Machine-learning estimates for materials that may not exist:

formula, method, remark, WF_eff [eV]
"largely disordered Ta3Sr/a-ZrO2, with 7 O/nm² at the interface", ML-DFT-r2SCAN, a learned potential made the glass; this method failed a lab check, 3.46